Formula & Symmetry & Case & Functional & Remark & Result \\
\hline
monoclinic EuKSi2Te6 & C2/c & - & ML-r²SCAN & - & estimated direct band gap 0.21 eV \\
CrNi6Cu & P4/mmm & - & ML-r²SCAN & - & C12 163 GPa \\
Remeika phase La3Ru4Sn13 & - & - & ML-r²SCAN & - & √⟨v_F²⟩ 2.50 ×10⁵ m/s \\
Li4BaAs2 & R-3m & - & ML-r²SCAN + spin-orbit coupling & - & conduction-electron spin splitting 0.0 meV \\
monoclinic AgHfInS3 & P21/m & - & ML-r²SCAN & - & spacing of the two lowest CBs 0.18 eV \\
Pnma SrZrO3(010) on I4/mmm Ba2ZnN2(001) & - & - & ML-r²SCAN+rVV10 with HSE06 band edges & - & conduction band lineup (film measured from the substrate) 1.91 eV \\
tetragonal AuGeNb & P4/nmm & - & ML-r²SCAN & - & C12 148 GPa \\
triclinic C15H17ClLiN2O2 & P-1 & - & ML-HSE & - & estimated direct band gap 3.22 eV \\
CH7NO & Pbca & at 300 K & ML-r²SCAN & - & isochoric heat capacity Cv 2.17 MJ/(m³ K) \\
hexagonal MgRb6Se4(10-10) slab & P63mc & from the bulk band edges & ML-HSE & - & EA 0.65 eV \\
tetragonal Ge4NiW3 & I4/mmm & - & ML-r²SCAN & - & average elastic wave velocity vm 3.18 km/s \\
SnSe(100) (Pnma) with a Ca2Si(011) (Pnma) overlayer & - & - & ML-r²SCAN+rVV10 & - & interface dipole potential step ΔV -1.24 eV \\
rhombohedral Bi2O6PoSr & R3 & - & ML-r²SCAN shifted to the HSE06 gap & - & E_onset (direct absorption, α = 10/μm) 3.88 eV \\
orthorhombic Mo2NbSi6 & C222 & - & ML-r²SCAN & - & unscreened Drude plasma frequency ħω_p 2.61 eV \\
cubic ordered ZnTe0.125Se0.875 & F-43m & N_Se, growth conditions giving the lowest defect formation energy & ML-r²SCAN with HSE06 band edges & further charges may be stable & defect formation energy ΔHD,q (q = +1, EF = EV) 3.33 eV \\
C7Cl13N3 & Pnnm & - & ML-r²SCAN+rVV10 & - & estimated change in the smallest direct energy gap per unit volumetric strain 0.50 eV \\